# Approximate values from a learned model for materials that may not exist (not calculations)

With ML-r2SCAN, we obtain for AgCd on amorphous HfO2 with 7 O/nm² between them (remark: a learned potential made the glass; this method failed a lab check) a metal gate effective work function of 5.33 eV.